trigonal Ba3CaGe2O6 (No. 164) | ML-HSE06 | electronic dielectric constant 4.0
triclinic Ca2MgZnF8 (No. 2) | ML-r²SCAN | electronic contribution to the dielectric constant from r2SCAN 2.1